At the ML-r2SCAN meta-GGA level, ZrSn4 (#87) (remark: without LO-TO splitting) shows a highest Γ-point phonon frequency of 177 cm-1.

According to ML-r²SCAN+rVV10, LiZrBi (#90) (remark: without LO-TO splitting) has a highest Γ-point phonon frequency of 352 cm-1.

At the ML-r²SCAN+rVV10 level, Rb3K3Sn2O3I4 (P-3m1) (remark: without LO-TO splitting) shows a highest Γ-point phonon frequency of 625 cm-1.

According to ML-r²SCAN+rVV10, K2Y2SnS6 (C2/m) (remark: without LO-TO splitting) has a highest Γ-point phonon frequency of 302 cm-1.